# Surrogate-model predictions for possibly hypothetical materials (not first-principles results)

| Formula | Space group | System | Functional | Remark | Transition level above valence band (0/-1) [eV] |
|---|---|---|---|---|---|
| P18H6F6N2O4 | P21/c | F vacancy | ML-DD-RSH-CAM | further charges may be stable | 3.29 |